Estimated by a model fitted to DFT

P3̄m1 BaMg₂As₂(101̄1) covered by Fm3̄m NbC(100) by surrogate r2SCAN+rVV10 (remark: this method failed a lab check: work of separation) -> work of separation per unit area 0.72 J m-2